Crystal, Space group, Case, Method, Remark, Result
Y4PdS3, Cmmm, -, ML-r2SCAN+rVV10, -, Drude plasma frequency 3.1 eV
1L-MoSSe (Se side down) contacted by Tl(10-10), -, -, ML-r2SCAN+rVV10 with HSE06 band edges, this method failed a lab check, n-type Schottky barrier height 0.5 eV
V7S8, C2, -, ML-r2SCAN+D4, -, E_form -1.3 eV atom⁻¹
Cs5Rb5H9Au7, C2/c, -, ML-DFT (r2SCAN), without LO-TO splitting, maximum zone-center phonon frequency (no LO-TO splitting) 1703 1/cm
S in Cu at 700 K, -, -, ML-DFT (r2SCAN), -, free energy change per solute atom on segregation from the bulk to grain boundaries -1.0 eV
BiNaTe2, Fd-3m, (331) slab, ML-DFT (r2SCAN), -, IP 4.9 eV
Ni3Ru on amorphous ZrO2, -, -, ML-DFT (r2SCAN), a learned potential made the glass; this method failed a lab check, effective work function 4.4 eV
Tb2MgSbAsSe4, R-3m, -, ML-G0W0 with spin-orbit coupling, 4f levels left out, predicted electronic band gap 1.0 eV
Ta2Ca2O7, C2/m, substitutional strontium on the oxygen site, ML-r2SCAN with HSE06 band edges, further charges may be stable, (0/-1) acceptor level above the valence band 5.1 eV
PtNi2Mn, P4/mmm, -, ML-DFT (r2SCAN), -, bulk modulus K 196 GPa
BeMgBa2Te2Se2, P-1, -, ML-r2SCAN and r2SCAN+rVV10, -, high-frequency dielectric constant 5.6
27.4Bi2O3–45.9TeO2–26.8HfO2 glass (mol%), -, -, ML-r2SCAN+rVV10, a learned potential made the glass, Young modulus 52 GPa
O-ended PdCoO2(0001) (delafossite type)/Pb(111) interface, -, -, ML-r2SCAN+rVV10, this method failed a lab check, work of separation 2.1 J m-2
Rh6Ir3Ti6Mg13, Pm, -, ML-DFT (r2SCAN), -, predicted electronic band gap 0.0 eV
Ag4Cd4MgBaTe4S4, I-4, -, ML-hybrid DFT (HSE06), -, predicted electronic band gap 1.5 eV
K3AsO3, P213, -, ML-r2SCAN+rVV10, without LO-TO splitting, maximum zone-center phonon frequency (no LO-TO splitting) 744 1/cm